Calculated results with some random noise added

approximate HSE06 gives the Sn_In-Ti_In complex in cubic diindium trioxide a pairing energy (energy cost of separating the pair) for Sn_In (q = +1) + Ti_In (q = +1) -> (Sn_In-Ti_In) (q = +2) of -0.32 eV.